Estimates for ideal, clean interfaces

TiC(100)/BaHI(001)
functional: ML-r2SCAN+rVV10
remark: this method failed a lab check: work of separation
W<sub>sep</sub>: 0.25 J m⁻²

Ir(111)/BaCu<sub>2</sub>O<sub>2</sub>(100)
functional: ML-r2SCAN+rVV10
remark: this method failed a lab check: work of separation
W<sub>sep</sub>: 1.67 J m⁻²

Pm-3m NdHg(111) on P21/c Ag2SiS3(001)
functional: ML-r2SCAN+rVV10
remark: this method failed a lab check: work of separation
W<sub>sep</sub>: 1.92 J m⁻²

P-3m1 BaMg2Sb2(0001) on Fddd RuGa2(001)
functional: ML-r2SCAN+rVV10
W<sub>sep</sub>: 1.64 J m⁻²